Machine-learning estimates, not calculations

estimated HSE06 gives a complex of B at a Si site and a S_Si substitution in diamond cubic Si in Fd-3m a binding energy when E_F lies at the conduction band's bottom of 0.26 eV.